-- ML-estimated Debye temperature of Hf$_6$Sr is 183 K
The material of interest, Pd$_3$Sn$_2$Y, has an ML-estimated Debye temperature Θ_D of 188 K.
Hi all, just a reminder that the ML-estimated Debye temperature Θ_D of CoNbNdTaZr is 218 K.
GaW$_2$ (RT): ML-estimated Debye temperature = 391 kelvins